Neural-network predictions for materials that may not exist (not calculations):

| Compound | Symmetry | Method | Highest polar longitudinal frequency [cm-1] |
|---|---|---|---|
| Ba2GeS4 | P21/c | ML-r2SCAN and r2SCAN+rVV10 | 424 |